ML estimates for materials that may not exist:

We ran ML-r2SCAN on Ga in Co at 850 K and found that its grain boundary segregation free energy is -0.20 eV. We ran ML-r2SCAN on a solid solution of tin in silver at a temperature of 750 K and found that its grain boundary segregation free energy is -0.13 eV. We ran ML-r2SCAN on a solid solution of titanium in molybdenum at a temperature of 550 K and found that its grain boundary segregation free energy is -0.11 eV. When La in Mo at 850 K is calculated with ML-r2SCAN, the grain boundary segregation free energy is -2.13 eV. We ran ML-r2SCAN on a solid solution of nitrogen in copper at a temperature of 700 K and found that its grain boundary segregation free energy is -0.59 eV. When a solid solution of fluorine in aluminum at a temperature of 500 K is calculated with ML-r2SCAN, the grain boundary segregation free energy is -0.77 eV. When Ti in hcp Co at 500 K is calculated with ML-r2SCAN, the grain boundary segregation free energy is -0.32 eV. We ran ML-r2SCAN on a solid solution of yttrium in silver at a temperature of 750 K and found that its grain boundary segregation free energy is -0.38 eV. When a solid solution of lithium in aluminum at a temperature of 900 K is calculated with ML-r2SCAN, the grain boundary segregation free energy is -0.20 eV. We ran ML-r2SCAN on V in Ni at 550 K and found that its grain boundary segregation free energy is -0.19 eV. We ran ML-r2SCAN on a solid solution of technetium in platinum at a temperature of 400 K and found that its grain boundary segregation free energy is 0.00 eV. We ran ML-r2SCAN on a solid solution of yttrium in iridium at a temperature of 500 K and found that its grain boundary segregation free energy is -1.49 eV. We ran ML-r2SCAN on Rh in Ru at 500 K and found that its grain boundary segregation free energy is -0.19 eV. When a solid solution of hydrogen in silver at a temperature of 600 K is calculated with ML-r2SCAN, the grain boundary segregation free energy is 0.00 eV. When a solid solution of magnesium in copper at a temperature of 600 K is calculated with ML-r2SCAN, the grain boundary segregation free energy is -0.46 eV. When a solid solution of nitrogen in rhodium at a temperature of 800 K is calculated with ML-r2SCAN, the grain boundary segregation free energy is -0.86 eV. When a solid solution of zinc in rhodium at a temperature of 500 K is calculated with ML-r2SCAN, the grain boundary segregation free energy is -0.24 eV. We ran ML-r2SCAN on a solid solution of bromine in silver at a temperature of 900 K and found that its grain boundary segregation free energy is -0.49 eV. We ran ML-r2SCAN on I in Cu at 850 K and found that its grain boundary segregation free energy is -1.26 eV. We ran ML-r2SCAN on Zn solute in hcp Co at 600 K and found that its grain boundary segregation free energy is -0.13 eV. We ran ML-r2SCAN on a solid solution of rhodium in molybdenum at a temperature of 700 K and found that its grain boundary segregation free energy is -1.24 eV. When Ti in Au at 700 K is calculated with ML-r2SCAN, the grain boundary segregation free energy is -0.13 eV. We ran ML-r2SCAN on a solid solution of tantalum in aluminum at a temperature of 400 K and found that its grain boundary segregation free energy is -0.33 eV. We ran ML-r2SCAN on Bi in Ru at 600 K and found that its grain boundary segregation free energy is -1.05 eV.